| Compound | Space group | Functional | Static dielectric constant |
|---|---|---|---|
| BaCsO4Pu | I4mm | ML-r2SCAN meta-GGA | 17.5 |
| Cu3O5Zn2 | C2 | ML-r2SCAN and HSE06 | 9.7 |
| BrCl5Na6 | C2/m | ML-r2SCAN and HSE06 | 6.03 |
| BeCaGa2Mg4S9 | P2_1/c | ML-r2SCANh | 10.2 |